Estimated by a model fitted to DFT

Crystal & Symmetry & Case & Method & Result \\
\hline
4H-SiC & - & germanium in place of one silicon atom paired with interstitial lithium & estimated HSE06 & binding energy (positive if they attract) (between neutral defects) 0.12 eV \\
CuAu-I ordered InGaAs2 & P-4m2 & Mg at a Ga site beside a La atom occupying an In site, an ordered alloy & ML-predicted HSE06 & binding energy (positive if they attract) (Fermi level at the valence band's top) -0.05 eV \\